Learned estimates of DFT results for known or invented materials (not simulated directly).

BaSrTiF6 (P4/nmm)
functional: ML-HSE06
predicted E_gap: 2.6 eV

Sr2Ag3US6 (C2/m)
functional: ML-r2SCAN
m_h: 1.2 m_0

Sc₂AlCrO₆ (R3)
functional: ML-r2SCAN+U
electron effective mass m*: 5 m_0

(Ac,Ge)O_x-inserted amorphous SiO₂/HfO₂ (inserted cations: 75% Ac, 25% Ge)
functional: ML-r2SCAN
remark: a learned potential made the glass; this method failed a lab check; the HfO2 is largely crystalline
ΔV_th: -0.53 V

LiUO₃Br (Imma)
functional: ML-r2SCAN
shear modulus μ: 19 GPa

Al10Bi5Te12O6 (Pm), Te migration by the interstitial mechanism, path: the easiest
functional: ML-r2SCAN+rVV10 on a learned potential's paths
migration energy ΔE_m: 0.6 eV

CaZnOSe (Pca2₁)
functional: ML-r2SCAN
formation energy: -2.0 eV/atom

EuGeTeO₆ (P312)
functional: ML-r2SCAN
formation energy: -1.9 eV/atom